Properties predicted by machine learning for possibly hypothetical materials:

| Crystal | Theory | Remark | Density [g/cm³] |
|---|---|---|---|
| amorphous Ge4Te87Se9 | ML-r2SCAN+rVV10 | a learned potential made the glass | 5.60 |